Estimated by a model fitted to DFT

When the Na_{Hf}-Va_{Hf} complex in monoclinic HfO₂ is calculated with ML-HSE, the binding energy (isolated defects minus complex) for (Na_{Hf}–Va_{Hf}) (q = -1) from Na_{Hf} (q = -1) + Va_{Hf} (q = 0) is 1.46 eV.
When the F_{O}-Sb_{Zn} complex in zincite (ZnO) is calculated with surrogate HSE, the binding energy (isolated defects minus complex) for (F_{O}–Sb_{Zn}) (q = +2) from F_{O} (q = +1) + Sb_{Zn} (q = +1) is -0.25 eV.
We ran ML-predicted HSE on the Hf_{Be}-Hᵢ complex in wurtzite BeO and found that its binding energy (isolated defects minus complex) for (Hf_{Be}–Hᵢ) (q = +3) from Hf_{Be} (q = +2) + Hᵢ (q = +1) is -1.37 eV.
We ran ML-predicted r²SCAN on interstitial sulfur (Sᵢ) diffusion in CdTe in F-43m (zinc-blende, q=+2) and found that its migration barrier is 0.65 eV.
We ran ML-estimated r²SCAN on Va_{C}-mediated As_{C} diffusion in SiC in F-43m (3C, q=-2) and found that its migration barrier is 4.21 eV.
When interstitial gold (Auᵢ) diffusion in InP in F-43m (zinc-blende, q=-1) is calculated with ML-estimated r²SCAN, the migration barrier is 0.71 eV.
When the H_{Si}-Te_{Si} complex in diamond cubic Si in Fd-3m is calculated with ML-HSE (remark: shallow levels aren't counted), the (0/1-) acceptor level above the valence band is 0.92 eV.
We ran ML-HSE on interstitial iron (Feᵢ) diffusion in ZrSiO₄ in I4₁/amd (zircon-type, q=+2) and found that its migration barrier is 0.51 eV.
When the Feᵢ-Naᵢ complex in rutile TiO₂ is calculated with ML-predicted HSE (remark: shallow levels aren't counted), the (3+/2+) triple donor level above the valence band is 1.96 eV.
We ran ML-HSE on Fe on Ga's site next to Mo on Ga's site in beta-Ga2O3 in C2/m and found that its binding energy (isolated defects minus complex) for (Fe_{Ga}–Mo_{Ga}) (q = +2) from Fe_{Ga} (q = 0) + Mo_{Ga} (q = +2) is 0.09 eV.
When In on Zr's site next to Sr on Hf's site in HfZrO4 in Pc (an ordered alloy) is calculated with estimated HSE, the binding energy (isolated defects minus complex) for (In_{Zr}–Sr_{Hf}) (q = +1) from In_{Zr} (q = 0) + Sr_{Hf} (q = +1) is 0.55 eV.
We ran ML-HSE on the Hf_{Si}-Siᵢ complex in α-quartz SiO₂ in P3₂21 and found that its binding energy (isolated defects minus complex) for (Hf_{Si}–Siᵢ) (q = +1) from Hf_{Si} (q = 0) + Siᵢ (q = +1) is 0.79 eV.
When interstitial palladium (Pdᵢ) diffusion in Y₂O₃ in Ia-3 (bixbyite, q=+3) is calculated with ML-predicted r²SCAN, the migration barrier is 1.65 eV.
When the Hf_{Zr}-In_{Zr} complex in m-ZrO₂ is calculated with surrogate HSE, the binding energy (isolated defects minus complex) for (Hf_{Zr}–In_{Zr}) (q = -1) from Hf_{Zr} (q = 0) + In_{Zr} (q = -1) is 0.01 eV.
When Ca on Sn's site next to Si on Sn's site in rutile SnO2 in P42/mnm is calculated with estimated HSE, the binding energy (isolated defects minus complex) for neutral defects is 1.09 eV.
We ran ML-estimated r²SCAN on interstitial cobalt (Coᵢ) diffusion in AlAs in F-43m (zinc-blende, q=+1) and found that its migration barrier is 0.61 eV.